Estimated by a model fitted to DFT

At the ML-estimated r2SCAN+rVV10 level, the tetragonal CuGaS₂ (110)/cubic PbS (110) interface shows an interfacial work of separation of 0.56 J m-2.
According to ML-estimated r2SCAN+rVV10, P6/mmm TaB2(10-11) on P63/mmc Ti3Al(10-10) has an interfacial work of separation of 4.12 J m-2.
According to ML-estimated r2SCAN+rVV10, the hexagonal Na₃As (0001)/cubic LiCl (100) interface has an interfacial work of separation of 0.3 J m-2.
According to ML-estimated r2SCAN+rVV10, the cubic Mo₃Ga (110)/B2 ThTe (110) interface has an interfacial work of separation of 3.17 J m-2.
At the ML-estimated r2SCAN+rVV10 level, the orthorhombic Ag₃Sn (001)/orthorhombic Pt₂Ge₃ (100) interface shows an interfacial work of separation of 2 J m-2.
At the ML-estimated r2SCAN+rVV10 level, the tetragonal Zr₉S₂ (001)/cubic SrTe (100) interface (remark: this method failed a lab check: work of separation) shows an interfacial work of separation of 1.09 J m-2.
At the ML-estimated r2SCAN+rVV10 level, the tetragonal BiOBr (001)/tetragonal Cu₂S (101) interface shows an interfacial work of separation of 0.32 J m-2.
According to ML-estimated r2SCAN+rVV10, the tetragonal GeO₂ (100)/tetragonal Si₃Ge (210) [diamond structure (310)] interface has an interfacial work of separation of 1.14 J m-2.
According to ML-estimated r2SCAN+rVV10, AgMg (110)/HfGeO₄ (112) (remark: this method failed a lab check: a work of adhesion's change between two substrates) has an interfacial work of separation of 1.88 J m-2.
At the ML-estimated r2SCAN+rVV10 level, the B1 LiF (100)/cubic GeTe (100) interface shows an interfacial work of separation of 0.21 J m-2.
At the ML-estimated r2SCAN+rVV10 level, the cubic HfW₂ (100)/orthorhombic TiSi (110) interface shows an interfacial work of separation of 4.33 J m-2.
According to ML-estimated r2SCAN+rVV10, P4/mmm FePt(001) on Pm-3m MgAu(110) has an interfacial work of separation of 3.43 J m-2.
According to ML-estimated r2SCAN+rVV10, the cubic PtAl (110)/cubic V₃Sb (110) interface has an interfacial work of separation of 5 J m-2.
According to ML-estimated r2SCAN+rVV10, the body-centered cubic Mo (110)/rhombohedral NaTmS₂ (0001) interface (remark: this method failed a lab check: work of separation) has an interfacial work of separation of 1.07 J m-2.
At the ML-estimated r2SCAN+rVV10 level, the hexagonal PbI₂ (0001)/tetragonal Sr₃Ti₂O₇ (001) interface shows an interfacial work of separation of 0.25 J m-2.
According to ML-estimated r2SCAN+rVV10, the hexagonal CdS (0001)B/4H-CdBr₂ (0001) [4H polytype] interface has an interfacial work of separation of 0.3 J m-2.
According to ML-estimated r2SCAN+rVV10, the orthorhombic ScAlN₂ (010) [wurtzite (10-10)]/cubic KCl (100) interface has an interfacial work of separation of 0.75 J m-2.
At the ML-estimated r2SCAN+rVV10 level, the orthorhombic Pd₇Se₄ (110)/hexagonal LiO (0001) interface (remark: this method failed a lab check: work of separation) shows an interfacial work of separation of 1.08 J m-2.
At the ML-estimated r2SCAN+rVV10 level, the cubic ZrN (100)/orthorhombic SrCO₃ (101) interface (remark: this method failed a lab check: work of separation) shows an interfacial work of separation of 0.92 J m-2.
According to ML-estimated r2SCAN+rVV10, the cubic Si (110)/hexagonal Na₃Sb (0001) interface has an interfacial work of separation of 0.74 J m-2.
According to ML-estimated r2SCAN+rVV10, the hexagonal TiB₂ (10-11)/orthorhombic HfTe₅ (010) interface has an interfacial work of separation of 0.77 J m-2.
At the ML-estimated r2SCAN+rVV10 level, the cubic LaPd₃ (100)/B1 LiF (100) interface (remark: this method failed a lab check: work of separation) shows an interfacial work of separation of 0.53 J m-2.
At the ML-estimated r2SCAN+rVV10 level, the orthorhombic CoB (110)/rhombohedral PdCoO₂ (01-12) interface shows an interfacial work of separation of 2.72 J m-2.
At the ML-estimated r2SCAN+rVV10 level, the trigonal La₂O₂S (01-11)/trigonal CaZn₂P₂ (10-11) interface shows an interfacial work of separation of 1.21 J m-2.